- Si0.4375Ge0.5625/Si0.125Ge0.875 on Ge(110): ML-HSE06 + SOC (remark: this method failed a lab check) valence band offset ΔE_v (positive if lower in Si0.125Ge0.875) -0.19 eV
- gallium arsenide–Al0.9375Ga0.0625As0.3125P0.6875 heterointerface on GaSb(110): ML-HSE06 + SOC (remark: this method failed a lab check) valence band offset ΔE_v (positive if lower in Al0.9375Ga0.0625As0.3125P0.6875) 0.58 eV
- CuZn(110) bonded to zabuyelite-structured lithium carbonate (001): ML-r²SCAN+rVV10 with HSE06 band edges Schottky barrier Φ_n 4.09 eV
- MoOsZn4 (space group No. 216), (10-11) facet: ML-DFT-LDA surface energy 2.03 J m⁻²